Estimated by a model fitted to DFT

With ML-estimated HSE06, we obtain for an interstitial Fe atom and one As atom in place of a host O atom on neighbouring sites in wurtzite ZnO a binding energy, neutral complex from neutral partners of 1.88 eV.
Calculations on the Na_Ga-Zn_Ga complex in InGaZnO4 (P2/m) (an ordered alloy) with estimated HSE06 (remark: shallow levels aren't counted) yield a thermodynamic -1/-2 level above the valence band of 1.14 eV.
With ML-estimated HSE06, we obtain for Be on Hf's site next to Ca on Hf's site in baddeleyite-type HfO2 a binding energy of the pair in charge state -1 of 1.77 eV.
Calculations on Zn in place of one B atom next to an O interstitial in c-BAs with surrogate HSE06 (remark: shallow levels aren't counted) yield a +1/-1 thermodynamic level (from VBM) of 0.27 eV.
Calculations on phosphorus migration by the interstitial mechanism in MgO (Fm-3m) (rock-salt, charge +5) with surrogate r2SCAN yield a hopping barrier for long-range diffusion of 3.38 eV.
With ML-HSE06, we obtain for O on Si's site next to Te on N's site in orthorhombic Si2N2O (remark: shallow levels aren't counted) a -2/-3 level, VBM-referenced of 5.29 eV.
Calculations on a complex of Cl replacing an O atom and interstitial Cr in α-Al2O3 with estimated HSE06 (remark: shallow levels aren't counted) yield a transition level for +4/+3 relative to the VBM of 1.3 eV.
With surrogate r2SCAN, we obtain for interstitially diffusing Hf in charge state +2 in In0.5Ga0.5As, with In and Ga in alternate (001) planes (the real alloy is mostly random) a hopping barrier for long-range diffusion of 1.15 eV.